Estimated by a model fitted to DFT

{"formula": "Ni(111) on B-ended MoB2(0001) (rhombohedral MoB2 structure)", "xc": "estimated r²SCAN+rVV10", "remark": "this method has passed no lab check, and failed one on pairs that react", "work of interfacial separation per unit area [J/m2]": 4.54}
{"formula": "AgMg(110) on O-ended PdCoO2(0001) (delafossite structure)", "xc": "estimated r²SCAN+rVV10", "remark": "this method has passed no lab check, and failed one on pairs that react", "work of interfacial separation per unit area [J/m2]": 3.96}
{"formula": "Pt₃Te₄ (0001) covered by TiB₂ (0001)", "xc": "estimated r²SCAN+rVV10", "interface separation energy [J/m2]": 2.76}
{"formula": "NiTe₂ (0001) covered by YB₂ (101̄1)", "xc": "estimated r²SCAN+rVV10", "interface separation energy [J/m2]": 1.55}
{"formula": "SrCaSi (100) covered by ThSe (100)", "xc": "estimated r²SCAN+rVV10", "remark": "this method failed a lab check: work of separation", "interface separation energy [J/m2]": 0.62}
{"formula": "hexagonal NbN (101̄1) covered by Na (110)", "xc": "estimated r²SCAN+rVV10", "interface separation energy [J/m2]": 1.14}
{"formula": "Na (110) covered by MoP (101̄1)", "xc": "estimated r²SCAN+rVV10", "interface separation energy [J/m2]": 1.41}
{"formula": "cubic C (110) covered by MgSe₂ (110)", "xc": "estimated r²SCAN+rVV10", "interface separation energy [J/m2]": 1.88}
{"formula": "Pd₃S (111) covered by Gd₂BiO₂ (103)", "xc": "estimated r²SCAN+rVV10", "interface separation energy [J/m2]": 2.12}
{"formula": "TiRu (111) covered by FeRh (110)", "xc": "estimated r²SCAN+rVV10", "interface separation energy [J/m2]": 4.12}
{"formula": "Sr₃Ti₂O₇ (001) covered by Ti₅Se₄ (110)", "xc": "estimated r²SCAN+rVV10", "remark": "this method failed a lab check: work of separation", "interface separation energy [J/m2]": 0.83}
{"formula": "RuTe₂ (111) covered by hexagonal BN (0001)", "xc": "estimated r²SCAN+rVV10", "interface separation energy [J/m2]": 0.33}
{"formula": "Sr₃SnO (100) covered by Sm (0001)", "xc": "estimated r²SCAN+rVV10", "interface separation energy [J/m2]": 1.51}
{"formula": "CuAu(101) on ZnO(11−20) (wurtzite structure)", "xc": "estimated r²SCAN+rVV10", "remark": "this method failed a lab check: a work of adhesion's change between two substrates", "work of interfacial separation per unit area [J/m2]": 1.17}
{"formula": "Ca₃WO₆ (001) covered by PdS₂ (001)", "xc": "estimated r²SCAN+rVV10", "interface separation energy [J/m2]": 0.74}
{"formula": "NdB₆ (111) covered by Ni₃C (011̄2)", "xc": "estimated r²SCAN+rVV10", "interface separation energy [J/m2]": 3.15}
{"formula": "LaB₆ (111) covered by Al (100)", "xc": "estimated r²SCAN+rVV10", "interface separation energy [J/m2]": 1.37}
{"formula": "NiMnSb (110) covered by Zr₅Al₃C (101̄0)", "xc": "estimated r²SCAN+rVV10", "interface separation energy [J/m2]": 2.75}
{"formula": "Cmcm ScSi(010) on Fm-3m Rb2O(111)", "xc": "estimated r²SCAN+rVV10", "remark": "this method failed a lab check: work of separation", "interface separation energy [J/m2]": 0.45}
{"formula": "TaTe₂ (201̄) covered by HfRu (100)", "xc": "estimated r²SCAN+rVV10", "interface separation energy [J/m2]": 2.29}
{"formula": "BaSb₂O₆ (112̄0) covered by CaGa₂As₂ (101̄4)", "xc": "estimated r²SCAN+rVV10", "interface separation energy [J/m2]": 1.1}
{"formula": "Ca₃SiO (100) covered by ZnSe (110)", "xc": "estimated r²SCAN+rVV10", "interface separation energy [J/m2]": 1.07}
{"formula": "WC (101̄0) covered by ErMg (100)", "xc": "estimated r²SCAN+rVV10", "interface separation energy [J/m2]": 4.01}
{"formula": "Fm-3m Ca(100) on P63/mmc Zn(0001)", "xc": "estimated r²SCAN+rVV10", "interface separation energy [J/m2]": 1.51}